crystal, theory, remark, work of separation [J/m²]
bilayer LiTaCl6, ML-r2SCAN+rVV10, this method failed a lab check, 0.212
bilayer HfZrS6, ML-r2SCAN+rVV10, this method failed a lab check, 0.325
bilayer NiS, ML-r2SCAN+rVV10, this method failed a lab check, 0.454
TaTe4Br (2L), ML-r2SCAN+rVV10, this method failed a lab check, 0.300
Nb3MnSe6 (2L), ML-r2SCAN+rVV10, this method failed a lab check, 0.369
NiS2 (2L), ML-r2SCAN+rVV10, this method failed a lab check, 0.448
bilayer KZn3H3O3, ML-r2SCAN+rVV10, this method failed a lab check, 0.394
bilayer CdPSe3, ML-r2SCAN+rVV10, this method failed a lab check, 0.249
AlSI (2L), ML-r2SCAN+rVV10, this method failed a lab check, 0.193
Na2WSe4 (2L), ML-r2SCAN+rVV10, this method failed a lab check, 0.242
TiO5 (2L), ML-r2SCAN+rVV10, this method failed a lab check, 0.331
MnBi2Se4 (2L), ML-r2SCAN+rVV10, this method failed a lab check, 0.296
CaPS3 (2L), ML-r2SCAN+rVV10, this method failed a lab check, 0.203
CrAgTi2Te6 (2L), ML-r2SCAN+rVV10, this method failed a lab check, 0.344
FeMn2N2S2 (2L), ML-r2SCAN+rVV10, this method failed a lab check, 0.369
bilayer NaNbCl6, ML-r2SCAN+rVV10, this method failed a lab check, 0.219